Approximate values: calculated results with some random noise added.

Estimated binding energy E_b (La_Hf• + Si_Hf• ⇌ (La_Hf-Si_Hf)••, energy cost of separating the pair) for the Si_Hf-La_Hf associate in ordered Hf0.5Zr0.5O2 (Pc, No. 7, an ordered alloy) (remark: the host may rearrange around La_Hf–Si_Hf(+2); the host may rearrange around La_Hf(+1)) (approximate PBE0): about 0.24 eV.
Within approximate r2SCAN (VASP, relaxed), the electron barrier height shift for S for Ge in plane 2 (site 3, with 1 Ge and 3 Si as neighbours) at a contact of amorphous Ti0.33(Si,Ge)0.67 on Si0.5Ge0.5, sample 1 comes to about -0.85 eV.
We consider S on O's site next to S on O's site in wurtzite ZnO (P63mc), for which the approximate DFT-r2SCAN E(d = 4.56 Å) − E(nearest pair) for q = 0 (lowest found) is -0.1 eV.
For the segregation energy from bulk GaSb of Se substituting for Sb at the InAs/GaSb(001) heterointerface (1.33×10¹⁴ per cm²), approximate DFT-HSE06 yields about -0.24 eV.
Next is diffusion of Y-site Mg via Y vacancies in bixbyite O3Y2 (q=-4) (remark: The guest and the vacancy have formal charges of one sign, so they may repel, and be kept together only by the definition), where approximate DFT-HSE06 puts the energy of the highest-lying transition state in which the impurity atom moves at 1.25 eV.
If approximate DFT-HSE06 is used for the P_Si-P_Ge associate in zinc blende Si0.5Ge0.5 (an ordered alloy) (remark: P_Ge–P_Si can rearrange into a lower defect; P_Si(+1) can rearrange into a lower defect), the resulting binding energy E_b (E_F at midgap, energy cost of separating the pair) is -0.38 eV.
The approximate DFT-HSE06 functional places the segregation energy from bulk GaAs for a substitutional B impurity (Al or Ga site) at the AlAs/GaAs(001) interface (1.56×10¹⁴ per cm²) at 0.03 eV.
Density functional theory with approximate DFT-r2SCAN puts the upper bound on the 3D migration barrier for interstitial Cl diffusion in tetragonal OSn (q=-1) at 1.8 eV.
The shift of the VBO and CBO (In0.25Ga0.75As − GaAs) for Sb substituting for As at the In0.25Ga0.75As/GaAs(001) heterointerface (1.56×10¹⁴ per cm²), according to approximate DFT-r2SCAN, is about 0.02 eV.
In this work, the binding energy E_b (N_O••••• + Ti_Zr× ⇌ (N_O-Ti_Zr)•••••, energy cost of separating the pair) for the Ti_Zr-N_O associate in monoclinic O2Zr (P21/c, No. 14) (remark: N_O–Ti_Zr(+5) may not be converged) at the approximate DFT-HSE06 level is about 1.0 eV.
Next is Mo0.25W0.75Te2 on WSeS, where approximate r2SCAN+rVV10 with HSE06 band edges puts the electron barrier from WSeS into Mo0.25W0.75Te2 at 0.86 eV.
Method: approximate DFT-r2SCAN; property: segregation energy from bulk Si0.5Ge0.5; structure: the Si0.5Ge0.5/Si(111) heterojunction with Sb on an interfacial Ge or Si site (1.95×10¹⁴ per cm²) (remark: the alloy is an ordered stand-in); value: about 0.0 eV.
